Estimates for ideal, clean interfaces

At the ML-r²SCAN+rVV10 level, an Os(0001)/ScTe(101̄0) junction shows a work per unit area to separate the interface into two free surfaces of 1.74 J/m².
According to ML-r²SCAN+rVV10, a PtGe(001)/BaSiO₃(001) junction (remark: this method failed a lab check: work of separation) has a work per unit area to separate the interface into two free surfaces of 0.98 J/m².